crystal  space group  theory  remark  result
amorphous Te67S27Ge6  -  ML-r2SCAN with HSE06's shift  a learned potential made the glass; this method failed a lab check  predicted Tauc gap 0.62 eV
Hf2GeMo3(02-21) surface  R-3m  ML-r²SCAN  -  work function 3.97 eV
Cu2MgPSe3S(111) surface  Cm  ML-r²SCAN  -  surface energy 0.41 J/m2
Ru3Ge2  R-3m  ML-r²SCAN  -  plasma frequency 4.65 eV
In(101) on ZnTiO3(10−14) (ilmenite structure)  -  ML-r2SCAN+rVV10 with HSE06 band edges  -  electron barrier 0.98 eV
amorphous Fe60Zr21Ga19  -  ML-r²SCAN  a learned potential made the glass  formation energy -0.05 eV/atom
rhombohedral BiI3(0001) deposited on cubic Ar(100)  -  ML-r2SCAN+rVV10 with HSE06 band edges  -  valence offset (film less substrate) 4.35 eV
MgPdBi2  Amm2  ML-r2SCAN+rVV10  -  predicted band gap 0.00 eV